Formula, Symmetry, Case, Method, Work function [eV]
monoclinic Cu₃Zn₄₀Tl₂Ti₁₀(100) surface, "C2/m, monoclinic", -, ML-DFT-r2SCAN, 4.3
rhombohedral SrGe₂(0001) surface, "R-3m, rhombohedral", -, ML-r2SCAN+rVV10, 2.5
tetragonal Cu₂ZnPaZr₃(111) surface, "P4/mmm, tetragonal", -, ML-r2SCAN+rVV10, 3.7
TaMo4Ga, Cmmm, (110) surface, ML-DFT-r2SCAN, 4.4